Estimates, from a fitted model

For each compound: ML-estimated highest phonon frequency [cm⁻¹]; ML-estimated volume per atom [Å³]; ML-estimated formation enthalpy [eV/atom]
Cd0.35Fe0.65Se 260 23 -0.46
KAgN2 1500 19.6 0.16
NaNbGa2O6 860 11.8 -2.4
Cs3Bi2F6Br3 380 27 -2.2
Zr4Ti3Zn3N2O14 820 11.5 -2.9
FeAs1.4Sb0.6 340 16.7 -0.22
AlNiS2 450 16.8 -0.9
Eu3Ge4 220 25 -0.76
BrNO (Pmmn, orthorhombic) 1500 22 0.09
NaRuN2 (P4/mmm, tetragonal) 740 11.0 -0.09
Ca5V2Se2O16 970 13.8 -2.5
Mo0.995Rb0.005Se2 350 20 -0.8
AgS2Cl 450 23 -0.26
Pm2Y2As2O11 870 13.3 -3.1
Ag3PSe4 410 24 -0.17
Bi2CoO4 620 15.2 -1.3
NaRh1.7Lu0.3O4 630 10.8 -1.5
H11P4N3 2800 11.9 -0.13
LaCI 1300 28 -1.1
Ba3SmNb2O9 820 15.2 -3.3
Rb2PtO2 520 18.9 -1.2
RbHgCl3 260 30 -1.4
selenium disulphide 430 26 0.00
Er4S3 280 22 -1.9